These calculated values have been blurred a little, so none is exact

Crystal, Symmetry, System, Functional, Remark, Result
wurtzite AlN, P63mc, B on Al's site next to O on N's site, approximate HSE06 hybrid DFT, -, Eb for neutral defects (energy released on pairing) 1.09 eV
rhombohedral AlLaO3, -, N–vacancy complex (N_O–Va_O), approximate HSE06 hybrid DFT, -, Eb for neutral defects (energy released on pairing) 2.69 eV
ferroelectric orthorhombic HfO2, -, C–vacancy complex (C_O–Va_O), approximate HSE06 hybrid DFT, the host may rearrange around C_O–v_O(+6); C_O–v_O(+6) may not be converged; the host may rearrange around C_O(+4), Eb for C_O^+4 + Va_O^+2 ⇌ (C_O-Va_O)^+6 (energy released on pairing) -0.3 eV
GaInO4Zn, P2/m, "vacancy–H complex (Va_O–H_i), alloy with ordered site occupancy", approximate HSE06 hybrid DFT, v_O–H_i(+3) may not be converged, (+3/+1) charge transition level above the VBM 1.82 eV
monoclinic O2Zr, -, Ge–O complex (Ge_Zr–O_i), approximate HSE06 hybrid DFT, -, (+2/+1) charge transition level above the VBM 0.72 eV
diamond cubic Si, Fd-3m, Pd on Si's site next to interstitial H, approximate HSE06 hybrid DFT, -, Eb for Pd_Si^0 + H_i^+1 ⇌ (Pd_Si-H_i)^+1 (energy released on pairing) 1.4 eV
4H-CSi, P63mc, Be–Cl complex (Be_Si–Cl_C), approximate HSE06 hybrid DFT, -, Eb for Be_Si^-2 + Cl_C^+2 ⇌ (Be_Si-Cl_C)^0 (energy released on pairing) 3.64 eV
GaN, -, Sn–H complex (Sn_Ga–H_i), approximate HSE06 hybrid DFT, -, (+2/0) charge transition level above the VBM 2.02 eV
α-quartz O2Si, P3221, "migration of the C_O–Va_O pair, q = -2", approximate r2SCAN meta-GGA, "The r2SCAN search in the smaller supercell gave a path whose top lies 0.4 eV above this path's highest saddle in that same cell; In r2SCAN a form with the empty site further from the guest, or the host further rearranged, lies up to 0.8 eV below the lowest compact form; The r2SCAN search in 72 sites also met a path whose top is at only about 4.2 eV; The lowest form's or the saddle's largest moves, in the smaller cell and then in HSE06, add up to over 0.8 Å, so HSE06's value is less sure", E_mig along [0 0 1] 4.07 eV
Ge, -, vacancy–Li complex (Va_Ge–Li_i), approximate HSE06 hybrid DFT, the atom fills the vacancy, acceptor ionization energy (0/−1) 0.42 eV
hafnon (HfO4Si), -, Al–H complex (Al_Si–H_i), approximate HSE06 hybrid DFT, -, Eb for EF at the VBM (energy released on pairing) 0.27 eV
C, Fd-3m, Al on C's site next to Al on C's site, approximate HSE06 hybrid DFT, -, (−1/−2) charge transition level above the VBM 4.52 eV
alpha-Al2O3, -, C–H complex (C_Al–H_i), approximate HSE06 hybrid DFT, C_Al–H_i(-4) can rearrange into a lower defect; some electrons of C_Al–H_i(-4) may be the host's own; C_Al–H_i(-4) may not be converged; the host may rearrange around C_Al–H_i(-3), (−3/−4) charge transition level above the VBM 7.45 eV
AsGa, -, Te–vacancy complex (Te_As–Va_Ga), approximate HSE06 hybrid DFT, v_Ga can rearrange into a lower defect, Eb for EF at midgap (energy released on pairing) 1.16 eV
In2O3, Ia-3, "Cu migration by the interstitial mechanism, bixbyite, charge +2, unpaired electrons: 1", approximate r2SCAN meta-GGA, -, Em (3D) 0.15 eV
h-BN, -, B–C complex (B_N–C_N), approximate HSE06 hybrid DFT, B_N(+1) may not be converged, Eb for B_N^+1 + C_N^0 ⇌ (B_N-C_N)^+1 (energy released on pairing) 2.07 eV
zinc-blende GeSi, -, "B–O complex (B_Si–O_i), alloy with ordered site occupancy", approximate HSE06 hybrid DFT, B_Si(-1) can rearrange into a lower defect, Eb for neutral defects (energy released on pairing) 0.56 eV
bromellite (BeO), -, beryllium–oxygen divacancy (Va_Be–Va_O), approximate HSE06 hybrid DFT, -, Eb for Va_Be^-1 + Va_O^+2 ⇌ (Va_Be-Va_O)^+1 (energy released on pairing) 2.76 eV
β-Ga2O3, C2/m, Ca–Mg complex (Ca_Ga–Mg_Ga), approximate HSE06 hybrid DFT, -, acceptor ionization energy (0/−1) 0.75 eV
HfO4Zr, Pc, "F–N complex (F_O–N_O), alloy with ordered site occupancy", approximate HSE06 hybrid DFT, -, Eb for F_O^+1 + N_O^+3 ⇌ (F_O-N_O)^+4 (energy released on pairing) -0.19 eV
InP, -, C–O complex (C_P–O_P), approximate HSE06 hybrid DFT, -, Eb for C_P^-1 + O_P^+1 ⇌ (C_P-O_P)^0 (energy released on pairing) 0.34 eV
MgO, Fm-3m, vacancy of Mg next to interstitial H, approximate HSE06 hybrid DFT, -, Eb for EF at midgap (energy released on pairing) 2.58 eV
rutile O2Sn, P42/mnm, In–Nb complex (In_Sn–Nb_Sn), approximate HSE06 hybrid DFT, -, Eb for In_Sn^-1 + Nb_Sn^+1 ⇌ (In_Sn-Nb_Sn)^0 (energy released on pairing) 0.72 eV
Si2N2O, Cmc21, F on O's site next to P on Si's site, approximate HSE06 hybrid DFT, the host may rearrange around F_O(0), Eb for neutral defects (energy released on pairing) 4.52 eV